Approximate values from a learned model for real and hypothetical materials (not first-principles results)

amorphous tungsten indium oxide (In/(W+In) = 0.47) was studied in ML-r2SCAN (remark: a learned potential made the glass), where its static dielectric constant equals 12.5.